Estimated by a model fitted to DFT

compound	method	interface separation energy [J m-2]
tetragonal BiOF(001) on top of cubic InP(100)	ML-predicted r2SCAN+rVV10	0.46